Machine-learning estimates, not calculations

estimated r2SCAN+rVV10 run on F-43m GaP(111)B on P4mm BaTiO3(100) finished: work of separation (WoS) = 1.12 J m⁻²
estimated r2SCAN+rVV10 run on β-Co(111)/orthorhombic Zr2Se(010) finished: work of separation (WoS) = 3.62 J m⁻²
estimated r2SCAN+rVV10 run on Re(0001) on NbB(111) (CrB structure) (remark: this method has passed no lab check, and failed one on pairs that react) finished: interfacial cleavage energy = 5.1 J m⁻²
estimated r2SCAN+rVV10 run on cubic LaMg(110)/hexagonal Pt2Si3(0001) finished: work of separation (WoS) = 2.84 J m⁻²
estimated r2SCAN+rVV10 run on orthorhombic PtSi(100)/cubic Pd3Sn(100) finished: work of separation (WoS) = 3.65 J m⁻²
estimated r2SCAN+rVV10 run on cubic RuAl(100)/cubic BeS(100) (remark: this method failed a lab check: work of separation) finished: work of separation (WoS) = 2.66 J m⁻²
estimated r2SCAN+rVV10 run on B2 NdZn(111)/tetragonal Ca4As2O(101) (remark: this method failed a lab check: work of separation) finished: work of separation (WoS) = 1.45 J m⁻²
estimated r2SCAN+rVV10 run on tetragonal Pt3Ge(112)/orthorhombic HfGeTe4(010) (remark: this method failed a lab check: work of separation) finished: work of separation (WoS) = 0.92 J m⁻²